Values estimated by a neural network for materials that may not exist (not first-principles results).

cubic GaSb(110) covered by orthorhombic Ba₂PdF₆(100) by ML-r2SCAN+rVV10 with HSE06 band edges → VBO (Ba₂PdF₆ − GaSb) -3.47 eV
tetragonal Sr₃Ti₂O₇(001) covered by monoclinic MgWO₄(010) by ML-r2SCAN+rVV10 with HSE06 band edges → VBO (MgWO₄ − Sr₃Ti₂O₇) -1.34 eV
P213 FeSi(100) on P-3m1 CaMg2N2(10-11) by ML-r2SCAN+rVV10 with HSE06 band edges → VBO (FeSi − CaMg₂N₂) 0.66 eV
F-43m CuI(100) on F-43m AlAs(100), fit 2 by ML-r2SCAN+rVV10 with HSE06 band edges → VBO (CuI − AlAs) 0.45 eV
orthorhombic Sb₂S₃(100) covered by tetragonal CdSnP₂(110) by ML-r2SCAN+rVV10 with HSE06 band edges → VBO (CdSnP₂ − Sb₂S₃) 0.58 eV
orthorhombic GeAsSe(001) covered by cubic K₂Se(111) by ML-r2SCAN+rVV10 with HSE06 band edges → VBO (K₂Se − GeAsSe) 1.22 eV
hexagonal MoSe₂(0001) covered by tetragonal Bi₂O₂Te(103) by ML-r2SCAN+rVV10 with HSE06 band edges → VBO (Bi₂O₂Te − MoSe₂) 0.62 eV
Fm-3m CaO(100) on P21/c XeF4(10-2) by ML-r2SCAN+rVV10 with HSE06 band edges → VBO (CaO − XeF₄) 2.31 eV
orthorhombic PdS₂(001) covered by B1 LiF(100) by ML-r2SCAN+rVV10 with HSE06 band edges → VBO (LiF − PdS₂) -4.26 eV
rhombohedral MgPdF₆(01-12) covered by trigonal SiO₂(10-10) by ML-r2SCAN+rVV10 with HSE06 band edges → VBO (SiO₂ − MgPdF₆) 0.90 eV
cubic BaSnO₃(110) covered by cubic BaF₂(110), fit 3 by ML-r2SCAN+rVV10 with HSE06 band edges → VBO (BaF₂ − BaSnO₃) -2.40 eV
cubic Si(110) covered by rhombohedral MoS₂(0001) by ML-r2SCAN+rVV10 with HSE06 band edges → VBO (MoS₂ − Si) 0.01 eV
cubic TiPtGe(100) covered by trigonal Si₃N₄(10-10), fit 3 by ML-r2SCAN+rVV10 with HSE06 band edges → VBO (Si₃N₄ − TiPtGe) -1.80 eV
antifluorite Na₂Te(111) covered by monoclinic SrGeO₃(10-1) by ML-r2SCAN+rVV10 with HSE06 band edges → VBO (SrGeO₃ − Na₂Te) -3.07 eV
orthorhombic InSbS₃(001) covered by hexagonal BN(0001) by ML-r2SCAN+rVV10 with HSE06 band edges → VBO (BN − InSbS₃) -0.15 eV
cubic AlAs(100) covered by post-perovskite CaPtO₃(110) by ML-r2SCAN+rVV10 with HSE06 band edges → VBO (CaPtO₃ − AlAs) -0.39 eV
orthorhombic AlInN₂(010) [wurtzite (10-10)] covered by rhombohedral B₆P(10-11) by ML-r2SCAN+rVV10 with HSE06 band edges → VBO (B₆P − AlInN₂) 0.67 eV
cubic PbTiO₃(100) covered by cubic ZnSe(110) by ML-r2SCAN+rVV10 with HSE06 band edges → VBO (ZnSe − PbTiO₃) 0.96 eV
zircon-type NbBO₄(110) covered by tetragonal CdSnAs₂(100) by ML-r2SCAN+rVV10 with HSE06 band edges → VBO (CdSnAs₂ − NbBO₄) 3.63 eV
rhombohedral Sb₂Te₃(0001) covered by tetragonal BiOBr(001) by ML-r2SCAN+rVV10 with HSE06 band edges → VBO (BiOBr − Sb₂Te₃) -3.00 eV
rhombohedral MgCN₂(01-12) covered by tetragonal CdZnTe₂(100) [zincblende (110)] by ML-r2SCAN+rVV10 with HSE06 band edges → VBO (CdZnTe₂ − MgCN₂) 1.29 eV
cubic RuSi(110) covered by cubic BaF₂(111), fit 2 by ML-r2SCAN+rVV10 with HSE06 band edges → VBO (BaF₂ − RuSi) -5.24 eV
tetragonal Bi₂O₂Te(112) covered by TiO₂(112) (I4₁/amd) by ML-r2SCAN+rVV10 with HSE06 band edges → VBO (TiO₂ − Bi₂O₂Te) -3.31 eV
tetragonal CdAs₂(110) covered by tetragonal LaOF(101) by ML-r2SCAN+rVV10 with HSE06 band edges → VBO (LaOF − CdAs₂) -2.75 eV